Estimated by a model fitted to DFT

compound  theory  remark  result
Pt-terminated PtCoO<sub>2</sub>(0001) with a TiN(001) overlayer  surrogate r2SCAN+rVV10  this method has passed no lab check, and failed one on pairs that react  ideal work of separation (W<sub>sep</sub>) 3.9 J/m2
P-43m Cu3NbS4(110) on Pnma YFeO3(100)  surrogate r2SCAN+rVV10  -  separation work 1.2 J/m2
Fm-3m Rh(111) on Cmcm KCuO2(110)  surrogate r2SCAN+rVV10  this method failed a lab check: work of separation  separation work 1.3 J/m2
monoclinic Pt<sub>3</sub>Si(11-1)/AuCu3-type TmIn<sub>3</sub>(100) interface  surrogate r2SCAN+rVV10  -  separation work 3.1 J/m2
trigonal SiTe<sub>2</sub>(10-10)/cubic GaAs(100) interface  surrogate r2SCAN+rVV10  this method failed a lab check: work of separation  separation work 0.7 J/m2
Im-3m Cs(100) on F-43m DyNiSb(100)  surrogate r2SCAN+rVV10  this method failed a lab check: work of separation  separation work 1 J/m2
P63/mcm Hf5Ge3(10-10) on Pm-3m PrMg(100)  surrogate r2SCAN+rVV10  -  separation work 2.5 J/m2
P42/mnm MoO2(001) on P63/mmc Dy(10-11)  surrogate r2SCAN+rVV10  -  separation work 3.9 J/m2
MAX-phase Ti<sub>2</sub>AlN(0001)/rhombohedral Ti<sub>8</sub>C<sub>5</sub>(0001) interface  surrogate r2SCAN+rVV10  -  separation work 5.7 J/m2
Fm-3m Pt(100) on Pbcm PbO(100)  surrogate r2SCAN+rVV10  this method failed a lab check: work of separation  separation work 1.3 J/m2
P41212 Ti5Si4(001) on Pm-3m YPd3(100)  surrogate r2SCAN+rVV10  -  separation work 4.1 J/m2
RhSi(001) with a Rh(001) overlayer  surrogate r2SCAN+rVV10  this method has passed no lab check, and failed one on pairs that react  ideal work of separation (W<sub>sep</sub>) 4.1 J/m2
orthorhombic TaNi<sub>3</sub>(010)/orthorhombic YSi(001) interface  surrogate r2SCAN+rVV10  -  separation work 3.5 J/m2
ZrC(001) with an Y(0001) overlayer  surrogate r2SCAN+rVV10  this method has passed no lab check, and failed one on pairs that react  ideal work of separation (W<sub>sep</sub>) 2.6 J/m2
Fm-3m Ac(100) on P21/m ZrSe3(001)  surrogate r2SCAN+rVV10  this method failed a lab check: work of separation  separation work 1.9 J/m2
fcc Pd(100)/orthorhombic PbCl<sub>2</sub>(001) interface  surrogate r2SCAN+rVV10  this method failed a lab check: work of separation  separation work 1 J/m2
orthorhombic YGe<sub>3</sub>(010)/fcc Pb(100) interface  surrogate r2SCAN+rVV10  -  separation work 1.5 J/m2
monoclinic BiVO<sub>4</sub>(010)/tetragonal ZrO<sub>2</sub>(001) interface  surrogate r2SCAN+rVV10  -  separation work 2.1 J/m2
cubic SnTe(100)/cubic SiC<sub>2</sub>N<sub>4</sub>(100) interface  surrogate r2SCAN+rVV10  -  separation work 0.5 J/m2
hcp Os(0001)/cubic Mg<sub>2</sub>Sn(110) interface  surrogate r2SCAN+rVV10  this method failed a lab check: work of separation  separation work 2.8 J/m2
P63/mmc TaS2(0001) on Cmcm Zr3AlN(010)  surrogate r2SCAN+rVV10  -  separation work 3.2 J/m2
hexagonal NbAu<sub>2</sub>(11-20)/cubic CeO<sub>2</sub>(111) interface  surrogate r2SCAN+rVV10  this method failed a lab check: work of separation  separation work 2 J/m2
tetragonal Mo<sub>5</sub>Si<sub>3</sub>(110)/cubic ZrC(100) interface  surrogate r2SCAN+rVV10  -  separation work 3.5 J/m2
cubic Laves phase PrPt<sub>2</sub>(110)/rhombohedral B<sub>6</sub>As(10-11) interface  surrogate r2SCAN+rVV10  this method failed a lab check: work of separation  separation work 3.3 J/m2